Estimates, from a fitted model

Columns: ML-estimated formation enthalpy [eV/atom]; ML-estimated shear modulus [gigapascals]
FeGaPd<sub>2</sub> = -0.45 44.6
SrHo2ZnS5 = -2.08 36.0
Cs2NaNCl6 = -1.41 7.2
SeCl6 = -0.31 4.75
cubic praseodymium dititanate (Pr<sub>2</sub>Ti<sub>2</sub>O<sub>7</sub>) (Fd-3m) = -3.62 88
CI<sub>3</sub> = 0.33 5.4
AlH<sub>2</sub>NaO<sub>5</sub>Ti = -2.49 46.1
CdO4Se = -1.09 27.4
SbNO = -0.48 19.0
BaCl11GdYb2 = -2.62 15.2
Si<sub>2</sub>Ge = -0.06 62
CaMg<sub>3</sub>Ru<sub>4</sub>O<sub>12</sub> = -1.94 80
Mn<sub>5</sub>Te<sub>6</sub>Se<sub>2</sub> = -0.49 20.5
DySI = -2.05 14.1
Au<sub>5</sub>W = 0.19 40.3
Ti2SeN2 = -1.50 78
lanthanum monoxide (LaO) = -3.13 66
ErNb = 0.01 32.2
Li<sub>2</sub>MoSe<sub>4</sub> = -0.78 7.8
cubic ZrFe<sub>2</sub>O<sub>4</sub> (Fd-3m) = -2.39 50.0
Ta0.5I1.5H0.94 = -0.38 8.4
BaCrS<sub>4</sub> = -1.20 13.3
La<sub>3</sub>Mg<sub>2</sub>Se<sub>2</sub>Cl<sub>3</sub>O<sub>11</sub> = -2.55 33.5
In<sub>2</sub>Tc<sub>5</sub> = 0.05 72
Rb2NaSe2 = -1.18 9.4
AuSe<sub>2</sub> = -0.05 17.9
Cd<sub>2</sub>Sn = -0.01 16.3
Hf<sub>3</sub>Sn<sub>7</sub> = -0.39 54
Fe0.9494Er0.0606Se = -0.45 20.6
SrNd<sub>2</sub>O<sub>4</sub> = -3.53 55
LaCu (Pnma) = -0.17 13.5
HfAl<sub>1.51</sub>Zn<sub>1.49</sub> = -0.44 75